Ga2 Mg1 Te4 (#121) was studied in ML-r²SCAN+rVV10, where its elastic constant C12 equals 28 GPa.